compound	symmetry	case	functional	remark	result
Ti(0001) deposited on LiGaO2(010)	-	-	ML-r2SCAN+rVV10	this method failed a lab check	work of separation 3.23 J/m²
Ta(110) on Sn-ended CaSnO3(010) (orthorhombic perovskite structure)	-	-	ML-r2SCAN+rVV10 with HSE06 band edges	-	electron barrier 0.64 eV
GaP0.25Sb0.75/Al0.3125Ga0.6875As0.75Sb0.25 on In0.3125Al0.6875P(001)	-	-	ML-HSE06 with spin–orbit coupling	this method failed a lab check	electron barrier from the first layer into the second 0.13 eV
orthorhombic KBe4AlAsP3(010) surface	Imm2	from the bulk band edges	ML-r2SCAN+rVV10	-	ionization potential 3.73 eV
tetragonal Cu2CoSiTe4	I-42m	Fe-on-Co substitution, in the growth that favours it most	ML-r2SCAN with HSE06 band edges	further charges may be stable	formation energy with Fermi level in mid gap 0.47 eV
non-crystalline Ge5Sb35Se7S53 (at.%)	-	-	ML-r2SCAN+rVV10	a learned potential made the glass	formation energy -0.20 eV/atom
rhombohedral Na4BaSb2	R-3m	-	ML-r2SCAN	-	electronic permittivity by r2SCAN 7.62
La0.5Bi0.5Sc0.25Lu0.75O3/Pb0.5Ba0.5TiO3, pseudomorphic on SrTiO3(001)	-	-	an ML model of a dielectric-dependent hybrid with spin–orbit coupling	this method failed a lab check	electron barrier from the first layer into the second -1.50 eV
orthorhombic Cs2Pd3Se4	Fmmm	-	ML-r2SCAN	-	mean lattice thermal conductivity with one isotope of each element at 300 K by the Boltzmann equation in r2SCAN 1.73 W/(m K)
a-SnO2 gate dielectric on monolayer WS2	-	-	ML-r2SCAN with hybrid band edges	a learned potential made the glass; this method failed a lab check	electron barrier -1.85 eV
monoclinic CsBiGeS4	P21/c	vacancy on the Cs sublattice, in the growth that favours it most	ML-r2SCAN with HSE06 band edges	further charges may be stable	formation energy with Fermi level in mid gap 0.39 eV
orthorhombic SnTi2O6(210) surface	Pnma	from the bulk band edges	ML-HSE06	-	ionization potential 8.60 eV